La3SnN4F (space group Pnma, orthorhombic)
functional: ML-DFT (r2SCAN)
remark: without LO-TO splitting
top zone-centre optical mode: 676 1/cm

Cs7Zr6SbBrF33 (space group P-1, triclinic)
functional: ML-PBE0
remark: without LO-TO splitting
top zone-centre optical mode: 623 1/cm

C15H16AlN3O (space group P-1, triclinic)
functional: ML-r2SCAN+rVV10
remark: without LO-TO splitting
top zone-centre optical mode: 3207 1/cm

Mg2Si2SbAsP2 (space group Imm2, orthorhombic)
functional: ML-r2SCAN+rVV10
remark: without LO-TO splitting
top zone-centre optical mode: 460 1/cm

Na2TiO3 (space group I4mm)
functional: ML-DFT (r2SCAN)
remark: without LO-TO splitting
top zone-centre optical mode: 773 1/cm

TiNbBaO6 (space group P-421m, tetragonal)
functional: ML-DFT (r2SCAN)
remark: without LO-TO splitting
top zone-centre optical mode: 850 1/cm

La2CuAl7 (space group P4mm, tetragonal)
functional: ML-DFT (r2SCAN)
remark: without LO-TO splitting
top zone-centre optical mode: 366 1/cm

Fe3ZnN (space group R-3m, rhombohedral)
functional: ML-DFT (r2SCAN)
remark: without LO-TO splitting
top zone-centre optical mode: 676 1/cm

TiSb2O7 (space group Cmmm, orthorhombic)
functional: ML-r2SCAN+U
remark: without LO-TO splitting
top zone-centre optical mode: 858 1/cm

SrP8N14 (space group Cmcm, orthorhombic)
functional: ML-DFT (r2SCAN)
remark: without LO-TO splitting
top zone-centre optical mode: 1402 1/cm

Cs2RuCl6 (space group Fm-3m, cubic)
functional: ML-r2SCAN+rVV10
remark: without LO-TO splitting
top zone-centre optical mode: 329 1/cm

ordered Zn0.2Cd0.8Se (space group I213, cubic)
functional: ML-DFT (r2SCAN)
remark: without LO-TO splitting
top zone-centre optical mode: 216 1/cm